A fitted model's guesses (not simulated directly).

Ga₄CdSb₄Te (R3m), neutral Te monovacancy (V_Te), at the Te-rich extreme; ML-r2SCAN+rVV10; defect formation enthalpy ΔHf 2.1 eV
Sn₃Ag₆TlYTe₁₁ (Fdd2), As at the Sn position (As_Sn); an ML model of the study of a defect (r2SCAN+rVV10, against HSE06's band edges) (remark: further charges may be stable); defect formation energy (DFE) with EF at the center of the band gap, under defect-favoring growth conditions 0.7 eV